Surrogate-model predictions for known or invented materials

1. Rb2Y4Cu4S9 in C2/m: ML-HSE predicted band gap Eg 2.01 eV
2. NiLi2Cl4 in Cmmm, No. 65: ML-HSE predicted band gap Eg 4.48 eV